# ML estimates for known or invented materials (not simulated directly)

| compound | space group | theory | estimated band gap [eV] |
|---|---|---|---|
| Ba2SiO4 | P21/m | ML-hybrid DFT (HSE06) | 6.0 |
| Rb24BiSb7F48 | R3, No. 146 | ML-DD-RSH-CAM with spin-orbit coupling | 7.6 |